ML-r2SCAN meta-GGA predicts that the a-ZrO$_2$/LuSi$_3$ interface (remark: a learned potential made the glass) has a rigid work of separation of 2.25 J/m2. ML-r2SCAN meta-GGA gives the a-SiO$_2$/crystalline Pt interface (remark: a learned potential made the glass) a rigid work of separation of 0.39 J/m2.